Estimates from a network trained on simulations for real and hypothetical materials (not calculations)

Bi2TeO6 in Aea2, (100) surface, from the bulk band edges by ML-r2SCAN -> E_vac − E_VBM 6.96 eV
SnSe2 in I-42d, (110) surface, from the bulk band edges by ML-r2SCAN -> E_vac − E_VBM 6.05 eV